ML-r²SCAN+rVV10 with HSE06 band edges gives the ZrC (100)–h-BN monolayer interface (remark: this method failed a lab check) a Φ_Bn of 2.4 eV.
ML-DFT-r2SCAN gives Ga3PtLa2 [R3m] a plasma frequency of 3.2 eV.
ML-DFT-r2SCAN predicts that ordered Mg0.125Zn0.875SiSb0.5As1.5 [P1] has a clamped-ion permittivity ε_∞ computed with the r2SCAN functional of 12.
ML-DFT-r2SCAN predicts that La4Mg3Ta2VCo11 [P4/mmm] has an enthalpy of formation of 0.0 eV atom⁻¹.